Values estimated by a neural network for materials that may not exist (not simulated directly).

We ran ML-DFT (r2SCAN) on intermetallic Au4In (Cmmm) and found that its estimated energy band gap is 0.0 eV.
We ran ML-r2SCAN+rVV10 on Cu2MgGeTe3S (Cc) and found that its estimated energy band gap is 0.4 eV.